Estimates from a network trained on simulations for real and hypothetical materials (not first-principles results):

* orthorhombic MgSO4·H2O [Pnma]: ML-HSE06 predicted energy gap 7.82 eV
* Th5Be3Cu2O15 [Pm-3m]: ML-HSE06 predicted energy gap 2.49 eV